Surrogate-model predictions

rubidium telluride (110) (Fm-3m)/RbHoO2(0001) (R-3m) interface; ML-estimated r2SCAN+rVV10; work of separation 0.18 J/m²
LaZn(110) (Pm-3m)/nickel monosilicide (111) (Pnma) interface; ML-estimated r2SCAN+rVV10; work of separation 2.95 J/m²